Approximate values from a learned model for materials that may not exist (not first-principles results).

ML-r²SCAN run on Zr2TiBi9N3 (P2/m), (121) surface finished: surface energy = 0.3 J/m²
ML-r2SCAN+rVV10 run on Ba2LuCo2AgS6 (Cm), (010) slab finished: surface energy = 0.8 J/m²
ML-r²SCAN run on Mg3ZnIn (C2/m), (100) surface finished: surface energy = 0.6 J/m²
ML-r²SCAN run on Cu4P2Se3O18 (R3), (11-20) slab finished: surface energy = 0.4 J/m²
ML-r²SCAN run on SnGeO4 (P2/c), (021) surface finished: surface energy = 1.4 J/m²
ML-r²SCAN run on Zr3PaAg2B2C2 (P1), (1-11) slab finished: surface energy = 1.7 J/m²
ML-r²SCAN run on ZrCu (Pm-3m), (100) slab finished: surface energy = 1.9 J/m²
ML-r2SCAN+rVV10 run on SrIr2TaAl (P4/nmm), (101) slab finished: surface energy = 1.6 J/m²